Predictions of a model fitted to DFT for real and hypothetical materials.

SnCS2 in P-1 / ML-r2SCAN+rVV10 / shear modulus: 11.6 GPa
RbLi2Mg6Ga3Te12 in Cc / ML-r2SCAN+rVV10 / shear modulus: 11.6 GPa
Rb$_{2}$Ba$_{3}$Au$_{18}$ in R$\bar{3}$m, No. 166 / ML-r2SCAN+rVV10 / shear modulus: 18.6 GPa
Mg$_{12}$Ta$_{5}$Si$_{5}$N$_{4}$ in P4/nmm, No. 129 / ML-r2SCAN+rVV10 / shear modulus: 68 GPa
Ag2Be3(P2O7)2 in P-1 / ML-r2SCAN+U / shear modulus: 40.1 GPa
RbAuSb in P4/nmm, No. 129 / ML-PBEsol / shear modulus: 10.1 GPa
Co$_{6}$AgP$_{4}$ in P$\bar{6}$m2, No. 187 / ML-r2SCAN / shear modulus: 95 GPa
Dy$_{2}$Fe$_{2}$Ge$_{2}$C in C2/m, No. 12 / ML-r2SCAN / shear modulus: 66 GPa